| Crystal | Method | Remark | Interfacial work of separation [J/m²] |
|---|---|---|---|
| spinel-type ZnGa₂O₄ (001)/Fe (110) interface | ML-r2SCAN+rVV10 | this method failed a lab check | 1.63 |